Learned estimates of DFT results for materials that may not exist (not calculations).

| compound | space group | case | functional | remark | result |
|---|---|---|---|---|---|
| F$_6$NiPb$_2$ | P-3m1 | - | ML-hybrid DFT (HSE06) | - | electronic permittivity 3.24 |
| O$_4$SbSc | I4$_1$md | - | ML-hybrid DFT (HSE06) | - | estimated band gap 3.28 eV |
| Ag$_2$La$_{14}$Sb$_{14}$Se$_{22}$Sn$_7$ | R-3m | - | ML-DFT (r2SCAN) | - | bulk modulus 51.7 GPa |
| ordered AgAlSe$_{1.5}$S$_{0.5}$ | C2 | Be$_\text{Al}$ defect | ML-DD-RSH-CAM | further charges may be stable | transition level above valence band (0/-1) 0.45 eV |
| AgCa$_5$In$_6$Sc$_6$ | P2/m | neutral V$_\text{Sc}$ defect, Sc-rich regime | ML-DFT (r2SCAN) | - | formation energy 1.08 eV |
| β-Al$_{1.25}$In$_{0.25}$Ga$_{0.5}$O$_3$/β-(Al$_x$Ga$_{1-x}$)$_2$O$_3$ (x = 0.25) interface grown on β-Al$_{0.25}$In$_{0.25}$Ga$_{1.5}$O$_3$(001) | - | - | an ML model of a dielectric-dependent hybrid+SOC | this method failed a lab check | electron barrier from the first layer into the second -0.30 eV |
| Al$_4$AuInMgSr | Cmcm | - | ML-DFT (r2SCAN) | - | shear modulus 37.4 GPa |
| Li2BiSbSe4 | P21/c | - | ML-DFT (r2SCAN) | without LO-TO splitting | highest zone-center phonon frequency 287 cm-1 |
| Ba$_3$SiTe$_5$(010) surface | Pnma | from the bulk band edges | ML-r2SCAN+rVV10 | - | ionization energy 3.92 eV |
| CoAl (110) contact to 4H SiC (10-10) | - | - | ML-r2SCAN+rVV10 with HSE06 band edges | this method failed a lab check | electron barrier 1.72 eV |
| InSe (0001) [P6$_3$/mmc]/NiSi (001) junction | - | - | ML-r2SCAN+rVV10 | this method failed a lab check | work of separation 0.56 J/m² |
| CaIrSb(001) surface | Pnma | - | ML-DFT (r2SCAN) | - | work function 2.95 eV |
| Hg$_3$O$_8$V$_2$ | R-3m | - | ML-DFT (r2SCAN) | - | electronic permittivity 5.04 |
| Ag$_2$Se$_3$Sr$_2$ | C2/m | - | ML-hybrid DFT (HSE06) | - | electronic permittivity 6.08 |
| ordered Na$_{0.5}$K$_{0.5}$CdP | P-3m1 | for T = 300 K | ML-r2SCAN+rVV10 | - | isotopically pure lattice thermal conductivity 2.01 W/(m K) |
| LaGaO$_3$ (100) on top of SiC (110) [F-43m] | - | - | ML-r2SCAN+rVV10 with HSE06 band edges | - | valence offset (film less substrate) -2.75 eV |
| O$_6$SrV$_2$ | Pnma | - | ML-HSE06, on the structure from r2SCAN+U | - | electronic permittivity in HSE06 4.10 |
| Cd$_2$Na$_3$PaS$_6$ | C2/m | - | ML-hybrid DFT (HSE06) | - | electronic permittivity 5.17 |
| amorphous Ag43Te57 | - | - | ML-r2SCAN with HSE06's shift | a learned potential made the glass; this method failed a lab check | estimated Tauc gap 0.66 eV |
| Mg6ReO8 | Fm-3m | (110) surface, from the bulk band edges | ML-DFT (r2SCAN) | - | ionization energy 3.82 eV |
| LaPbS$_4$ | Pmma | - | ML-DFT (r2SCAN) | - | formation energy -1.20 eV/atom |
| GeS$_2$ (001)/AgInSe$_2$ (101) junction | - | - | ML-r2SCAN+rVV10 | this method failed a lab check | work of separation 0.17 J/m² |
| amorphous Sb7Ga86Te7 | - | - | ML-r2SCAN+D3 | a learned potential made the glass | estimated gap without tail states 1.54 eV |
| Pt$_3$Sn (111) bonded to HfO$_2$ (001) (baddeleyite structure) | - | - | ML-r2SCAN+rVV10 with HSE06 band edges | - | electron barrier 2.17 eV |
| amorphous SiO$_2$–HfO$_2$ dielectric stack incorporating a layer of Sm–Al–O with cation fractions of 75% Sm and 25% Al | - | - | ML-DFT (r2SCAN) | a learned potential made the glass; this method failed a lab check; the HfO2 is largely crystalline | threshold shift -0.389 V |
| CaLa3Si2 | Cmm2 | - | ML-DFT (r2SCAN) | - | plasma frequency 1.44 eV |
| CoCu$_5$O$_7$Sr | Cmmm | - | ML-r2SCAN+U+rVV10 | - | estimated band gap 0.81 eV |
| Sr (111) bonded to YF$_3$ (111) (β-YF3 type) | - | - | ML-r2SCAN+rVV10 with HSE06 band edges | - | electron barrier 2.30 eV |
| AuMn$_9$MoZr$_7$(112) surface | P-4m2 | - | ML-DFT (r2SCAN) | - | work function 3.72 eV |
| In$_{0.6875}$Al$_{0.125}$Ga$_{0.1875}$P/In$_x$Al$_{1-x}$P (x = 0.75) interface grown on InP(001) | - | - | ML-HSE06+SOC | this method failed a lab check | hole barrier from the first layer into the second 0.09 eV |
| Zr | P6/mmm | dilute Mg impurity | ML-DFT (r2SCAN) | - | heat of solution from its element 0.26 eV |
| In$_x$Al$_{1-x}$As (x = 0.4375)/In$_{0.0625}$Al$_{0.375}$Ga$_{0.5625}$As interface grown on AlAs(001) | - | - | ML-HSE06+SOC | this method failed a lab check | electron barrier from the first layer into the second 0.07 eV |